ML estimates for possibly hypothetical materials (not calculations).

When K (110) in contact with MgAl2O4 (001) is calculated with ML-r²SCAN+rVV10 with HSE06 band edges, the Schottky barrier Φ_n is 1.5 eV.
When platinum containing dissolved hydrogen at 600 kelvin is calculated with ML-r2SCAN, the ΔG_seg at grain boundaries is -0.1 eV.